Estimates, from a fitted model

# ML-estimated bandgap [eV]; ML-estimated coefficient of thermal conductivity [W m⁻¹ K⁻¹]; ML-estimated Debye temperature θ_D [K]
RbGaSe2 (rubidium gallium selenide) 2.7 1.47 174
Cs2Te0.95Se0.05I6 1.5 0.451 104
FeTe0.95O0.05 0.54 3.12 190
Sr3Al2TeO9 4.4 4.11 591
LuAs0.04P0.96O4 8.2 8.2 488
Zn0.92Cd0.08Te (zinc cadmium telluride) 2.2 5.3 219
Na2CrO0.8S3.2 1.7 1.39 253
LiCu2Sb0.8As0.2S4 1.5 2.11 311